Estimates, from a fitted model

ML-estimated energy gap [Mg0.97Cd0.03CO3] = 5.99 electron volts

H2MgF4 — ML-estimated energy gap: 11.09 electron-volts

Sr3Bi0.9752Ir0.0848N0.97O0.05 has an ML-estimated bandgap of 0.65 eV.

Room-temperature ML-estimated band gap of Dy2O2.1S0.9: 4.75 eV

At 300 K, Cu0.5GePb1.75Te0.05S3.95 has an ML-estimated band gap of 1.61 eV.

The ML-estimated E_g of Ca0.03Cu0.98O2Rb0.02Sc is roughly 3.94 electron volts.

Lab notebook, p. 12: Ca2Bi0.75Gd0.25SbO6, ML-estimated energy gap = 3.72 eV

GaSb0.67As0.33 (ML-estimated fundamental band gap: 0.71 electron volts)

The ML-estimated band gap exhibited by Mn0.9In0.1Cl2 is 5.0 eV.

Assume the ML-estimated band-gap energy of Rb10Fe4Cu9Sb4Se20 is 0.92 eV.

Exercise 4. Use the fact that the ML-estimated energy gap of Ba6In3FeBi3Se16 is 1.47 eV.

OK so Li0.52Na0.48PSe2 has an ML-estimated band gap of 1.50 eV.

yeah MgS0.95Se0.05 has an ML-estimated band gap of 4.6 eV

The ML-estimated band-gap energy associated with SrZrSe3 is 1.3 eV.

The ML-estimated band gap of CaTaC2O9 is generally given as 4.7 electronvolts.

The ML-estimated energy gap characteristic of monoclinic Bi3BrS4 (space group No. 15) is 0.90 electronvolts.